# Properties predicted by machine learning for known or invented materials (not first-principles results)

When a neutral Bi vacancy in Bi3SbS6 (R3m) (Bi-rich) is calculated with ML-r2SCAN+rVV10, the formation energy is 2.44 eV.
We ran ML-r²SCAN on the (100) facet of CdSe (Pa3̄, no. 205) and found that its ionization potential (IP) is 5.82 eV.
When a-Y₀.₄₈Mg₀.₃₈Si₀.₁₄O₀.₇₅N₀.₄₂ is calculated with ML-HSE (remark: a learned potential made the glass), the predicted band gap including tail states is 3.40 eV.
When ScBi2In4 (I4/mmm) is calculated with ML-r²SCAN, the plasma frequency ω_p is 5.12 eV.
We ran ML-r²SCAN on amorphous Se86Mg14 oxide (remark: a learned potential made the glass) and found that its per-atom formation energy is -1.60 eV atom⁻¹.
When W₃Rh₁₆ (P6₃/m, no. 176) is calculated with ML-r²SCAN, the bulk modulus B is 298 GPa.
We ran ML-HSE06 with spin–orbit coupling on the Al₀.₇₅Ga₀.₂₅As₀.₃₁₂₅Sb₀.₆₈₇₅/InP₀.₅As₀.₅ interface (substrate: GaSb(001)) (remark: this method failed a lab check) and found that its valence band offset (Al₀.₇₅Ga₀.₂₅As₀.₃₁₂₅Sb₀.₆₈₇₅ relative to InAs₀.₅P₀.₅) is 0.31 eV.
We ran ML-r2SCAN with HSE06 band edges on Hᵢ in BaPt₂P₃ (P2₁/c, no. 14) (remark: further charges may be stable) and found that its (+/0) level relative to the valence band maximum is 0.43 eV.
We ran ML-GGA-PBEsol on NdZnI (P3̄m1, no. 164) and found that its resistivity ρ at 300 K is 131 uOhm cm.
We ran ML-r2SCAN+D3 on amorphous Ga₈₉As₅Ge₄Si₂ alloy (remark: a learned potential made the glass) and found that its predicted band gap (tail states excluded) is 1.73 eV.
We ran ML-r2SCAN with HSE06 band edges on a MoIr₃ contact to 4H-SiC(0001̄) (remark: this method failed a lab check) and found that its Schottky barrier Φ_n is 1.06 eV.
When the (110) facet of CrCoPt₆ (P4/mmm, no. 123) is calculated with an ML model of the study of adsorption in HSE06 (starting from r2SCAN's structures), the H adsorption energy (HSE06) is -0.67 eV.
When the KSb₀.₇₅Ta₀.₂₅O₃/SrSnO₃ interface (substrate: LSAT(001)) is calculated with an ML model of a dielectric-dependent hybrid with spin–orbit coupling (remark: this method failed a lab check), the valence band offset (KTa₀.₂₅Sb₀.₇₅O₃ relative to SrSnO₃) is -0.07 eV.
We ran an ML model of the study of adsorption in HSE06+D4 (starting from r2SCAN's structures) on the (315̄) facet of BRuO₄ (C2/m, no. 12) and found that its ΔE_ads of S (HSE06-D4) is 0.35 eV.
We ran ML-r²SCAN on a Zr₂Ni contact to GaN(0001) and found that its specific interface energy γ_i is -1.89 J/m2.
We ran ML-r2SCAN+rVV10 on NaCl(110) [Fm3̄m] on a GeO₂(100) [P4₂/mnm] substrate (remark: this method failed a lab check) and found that its ideal work of separation (W_sep) is 0.41 J/m2.
We ran ML-r²SCAN on NaSrP₃O₉·3H₂O (P1̄, no. 2) (temperature: 300) and found that its κ_L (avg., isotopically pure, 300 K, r2SCAN-BTE) is 1.41 W/m·K.
When S on O's site in Ga2Mo3O12 (Pbcn) (in the growth that favours it most) is calculated with ML-r2SCAN with HSE06 band edges (remark: further charges may be stable), the formation energy for E_F in the middle of the band gap is 1.94 eV.
We ran ML-r2SCAN with HSE06 band edges on F on O's site in Li5Sm4Si4O16F (I-4) (in the growth that favours it most) (remark: further charges may be stable) and found that its formation energy for E_F in the middle of the band gap is -0.21 eV.
We ran ML-r2SCAN+U+rVV10 on Cu₅Al₅GeO₁₂ (Pm, no. 6) and found that its G-modulus is 72 GPa.
We ran ML-r²SCAN on the (001) surface of Ba3Ca2HgPtO8 (P-42m) and found that its surface energy per unit area is 0.94 J/m2.
We ran ML-r²SCAN on Zr12NiIrPt2 (P-3m1) and found that its resistivity ρ at 300 K is 96 uOhm cm.
We ran ML-r²SCAN on ZrVIn₂Pt₂ (Pmmn, no. 59) and found that its resistivity ρ at 300 K is 71 uOhm cm.
When ZrFeCuAg2O5 (Amm2) is calculated with ML-HSE, the formation enthalpy is -1.57 eV atom⁻¹.
We ran ML-r2SCAN with HSE06 band edges on Vac_Nd in NdWO₄I (P1̄, no. 2) (at the chemical potential limit most favorable to the defect) (remark: further charges may be stable) and found that its formation energy for E_F in the middle of the band gap is 3.28 eV.
When KTbS₂(101̄1) [R3̄m] on a ZnO(0001)A [P6₃mc] substrate, lattice match 2 is calculated with ML-r2SCAN+rVV10 (remark: this method failed a lab check), the ideal work of separation (W_sep) is 1.34 J/m2.
We ran ML-r2SCAN+rVV10 on PdBi3 (Ia-3) and found that its bulk modulus B is 69 GPa.
We ran ML-r²SCAN on the (010) facet of Nb₃Ru₃Pd₂ (Pmm2, no. 25) and found that its adsorption energy E_ads of H at the r2SCAN level is -0.79 eV.
We ran ML-HSE06 with spin–orbit coupling on the Ga₀.₀₆₂₅In₀.₉₃₇₅As/GaSb₀.₉₃₇₅As₀.₀₆₂₅ interface (substrate: InP(001)) (remark: this method failed a lab check) and found that its valence band offset (In₀.₉₃₇₅Ga₀.₀₆₂₅As relative to GaAs₀.₀₆₂₅Sb₀.₉₃₇₅) is -0.66 eV.
We ran ML-PBEsol+U on La₂Ni₂O₅ (C2/c, no. 15) (remark: without LO-TO splitting) and found that its highest Γ-point phonon frequency is 647 cm^-1.
We ran ML-r²SCAN on Nd₂TiAl₂GeO₁₀ (R3, no. 146) and found that its formation enthalpy is -3.21 eV atom⁻¹.
When Lu₃Y deposited on a-ZrO₂ is calculated with ML-r²SCAN (remark: a learned potential made the glass; this method failed a lab check), the WF_eff is 3.59 eV.